Learned estimates of DFT results for possibly hypothetical materials.

Formula  Symmetry  Theory  Resistivity ρ at 300 K [micro-ohm cm]
monoclinic Ba₂Ca₃Si₄  C2/m  ML-PBEsol+SOC  143
hexagonal Hf₃Ti₃Ge₂Si  P6̄2m  ML-GGA-PBEsol  39.0
orthorhombic CrP₂ (chromium diphosphide)  Cmc2₁  ML-r²SCAN  48
rhombohedral Y₂Mg₁₂N₃  R3̄m  ML-GGA-PBEsol  12.6
orthorhombic Ba₆Ga₄Pd₃Au₅₂  Immm  ML-r²SCAN  28.6
orthorhombic CaNi₅As₂  Immm  ML-PBEsol+SOC  34.8
Hf6Al2W  Fm-3m  ML-PBEsol+SOC  170
hexagonal HfMnGa  P6₃/mmc  ML-r²SCAN  39.1
tetragonal CaTiPt₂  P4/mmm  ML-GGA-PBEsol  20.0
SrCo12Ag2Pd3  Fddd  ML-r²SCAN  12.2
YSi2As2  P4/nmm  ML-r²SCAN  28.7
YCaAg  P-62m  ML-r²SCAN  66
hexagonal BaPtBi  P6̄m2  ML-r²SCAN  55
cubic Sb (antimony)  Fm3̄m  ML-GGA-PBEsol  8.2
cubic NpIr₃  Pm3̄m  ML-GGA-PBEsol  14.2
triclinic La₂NbAg  P1̄  ML-r²SCAN  133